Machine-learning estimates, not calculations

hafnon (hafnium orthosilicate), Ti–Sc defect pair (Ti_Hf–Sc_Hf) by ML-DFT-HSE06 → binding energy Eb ((Sc_Hf–Ti_Hf) (q = -2) formed from Sc_Hf (q = -1) + Ti_Hf (q = -1), energy released on pairing) -0.32 eV
cubic Sc2O3 (Ia-3), S on O's site next to S on O's site by ML-DFT-HSE06 → binding energy Eb ((S_O–S_O) (q = -1) formed from S_O (q = -1) + S_O (q = 0), energy released on pairing) 0.37 eV
rock-salt magnesia, Hf–Ba defect pair (Hf_Mg–Ba_Mg) by estimated DFT-HSE06 → binding energy Eb ((Ba_Mg–Hf_Mg) (q = 0) formed from Ba_Mg (q = 0) + Hf_Mg (q = 0), energy released on pairing) 0.3 eV
monoclinic IGZO (InGaZnO4) (No. 10), Sn–F defect pair (Sn_Zn–F_O), chemically ordered alloy by ML-predicted DFT-HSE06 → binding energy Eb (neutral pair from neutral constituents, energy released on pairing) 0.03 eV
c-boron arsenide, Ca–C defect pair (Ca_B–C_As) by ML-estimated DFT-HSE06 → binding energy Eb ((C_As–Ca_B) (q = -2) formed from C_As (q = -1) + Ca_B (q = -1), energy released on pairing) 0.28 eV
sinoite (disilicon dinitride oxide), K–C defect pair (K_Si–C_O) by ML-predicted DFT-HSE06 → binding energy Eb ((C_O–K_Si) (q = -3) formed from C_O (q = -1) + K_Si (q = -2), energy released on pairing) 0.06 eV
HfO2 (Pca21), La on Hf's site next to Lu on Hf's site by ML-DFT-HSE06 → binding energy Eb ((La_Hf–Lu_Hf) (q = +1) formed from La_Hf (q = +1) + Lu_Hf (q = 0), energy released on pairing) 0.79 eV
rutile titania (No. 136), vanadium at an interstitial site paired with a Mg atom occupying a Ti lattice site by ML-estimated DFT-HSE06 → binding energy Eb (Fermi energy at mid-gap, energy released on pairing) 0.66 eV
zinc-blende indium(III) phosphide (No. 216), O–Al defect pair (O_P–Al_In) by ML-estimated DFT-HSE06 → binding energy Eb (Fermi energy at mid-gap, energy released on pairing) 0.28 eV
sapphire (aluminium oxide), Mg–Mg defect pair (Mg_Al–Mg_Al) by ML-DFT-HSE06 → binding energy Eb ((Mg_Al–Mg_Al) (q = 0) formed from Mg_Al (q = 0) + Mg_Al (q = 0), energy released on pairing) 0.46 eV
CuAu-I ordered In0.5Ga0.5As, Zn–Na defect pair (Zn_Ga–Na_Ga), chemically ordered alloy by ML-predicted DFT-HSE06 → binding energy Eb ((Na_Ga–Zn_Ga) (q = -3) formed from Na_Ga (q = -2) + Zn_Ga (q = -1), energy released on pairing) -0.6 eV
bixbyite yttrium(III) oxide, Ta–Hf defect pair (Ta_Y–Hf_Y) by ML-DFT-HSE06 → binding energy Eb ((Hf_Y–Ta_Y) (q = +2) formed from Hf_Y (q = +1) + Ta_Y (q = +1), energy released on pairing) -0.08 eV
4H-silicon carbide, H–N defect pair (H_i–N_Si) by ML-predicted DFT-HSE06 → binding energy Eb ((N_Si–H_i) (q = +2) formed from N_Si (q = +1) + H_i (q = +1), energy released on pairing) 0.91 eV
monoclinic ordered Hf0.5Zr0.5O2 (No. 7), Si–Re defect pair (Si_Zr–Re_Zr), chemically ordered alloy by ML-predicted DFT-HSE06 → binding energy Eb ((Re_Zr–Si_Zr) (q = +2) formed from Re_Zr (q = +2) + Si_Zr (q = 0), energy released on pairing) 0.46 eV
2H-tungsten diselenide, Mg–Cu defect pair (Mg_W–Cu_W) by ML-estimated DFT-HSE06 → binding energy Eb ((Cu_W–Mg_W) (q = -3) formed from Cu_W (q = -1) + Mg_W (q = -2), energy released on pairing) 0.07 eV
bromellite (beryllia), vacancy–S defect pair (V_Be–S_O) by estimated DFT-HSE06 → binding energy Eb ((S_O–V_Be) (q = +3) formed from S_O (q = +2) + V_Be (q = +1), energy released on pairing) 4.78 eV